Source of all values: a machine-learned model estimating the named method's output, not calculations or measurements. Some random noise has been added.

The predicted interface segregation energy (referenced to the dopant inside the semiconductor, negative if the best interface site attracts it) for an interface between Zr5Ge3 and Si(111) containing the Nb interstitial (remark: an idealized interface), using surrogate r2SCAN, is -2.9 eV.
With the surrogate r2SCAN functional, the best-site segregation energy for substitutional Te on the Si site at the interface between YIr (relaxed from COD 1523282) and Si(001) (remark: an idealized interface) works out to -1.60 eV.
In surrogate r2SCAN, the dopant segregation energy (positive if the dopant prefers the semiconductor interior to every interface site) associated with the Sn (white tin)/Si(110) interface with the P_Si substitutional defect (remark: an idealized interface) is -0.71 eV.
For the Zn interstitial in the interfacial region of VSi2/Si(110) (remark: an idealized interface), surrogate r2SCAN gives the segregation energy (dopant energy at the best interface site minus that inside the semiconductor) as about -2.2 eV.
The surrogate r2SCAN prediction for the interface segregation energy of the Ga/SiGe(001) heterointerface hosting vanadium at an interstitial site (remark: an idealized interface) is -2.1 eV.
If surrogate r2SCAN is used for one F atom in an interstitial position at the SiGe(001) face beneath a layer of amorphous Ti0.8Si0.2O2 (remark: an idealized interface; a learned potential made the glass), the resulting segregation energy per atom (most stable interface position minus a position inside the semiconductor) is -1.5 eV.
The surrogate r2SCAN number for the dopant segregation energy of an extra Pt atom between lattice sites sitting between the ZrGe film and the Ge(001) surface (remark: an idealized interface) is -2.7 eV.
Our surrogate r2SCAN estimate of the best-site segregation energy for S on the Ge sublattice at the boundary between Ge(001) and a film of Sc (remark: an idealized interface) is -3.8 eV.
With exchange and correlation described by surrogate r2SCAN, the segregation energy for the Zn interstitial at the buried interface of Sr-covered Ge(111) (remark: an idealized interface) is about -0.7 eV.
Turning to an interface between Na and Si(110) containing one Au atom in an interstitial position (remark: an idealized interface), the surrogate r2SCAN interfacial dopant segregation energy amounts to about -3.5 eV.
Here the segregation energy (energy change on moving the dopant from inside the semiconductor to its most stable interface site) for the YPb2/Si(111) interface with a single Cl interstitial (remark: an idealized interface) is given by surrogate r2SCAN as -5.5 eV.
With surrogate r2SCAN, the segregation energy (dopant energy at the best interface site minus that inside the semiconductor) for interstitial Co at the interface of SiGe(110) with an overlayer of Hf5Si3 (remark: an idealized interface) is -2.5 eV.
System: C substituting for Si at the plane of contact between Nb3Sn and Si(110) (remark: an idealized interface); functional: surrogate r2SCAN; bulk-to-interface transfer energy (dopant energy at the best interface site minus that in the semiconductor): about -0.76 eV.
The surrogate r2SCAN data give the bulk-to-interface segregation energy for the TiB2/Si(111) heterointerface hosting one Na atom in an interstitial position (remark: an idealized interface) as -0.9 eV.
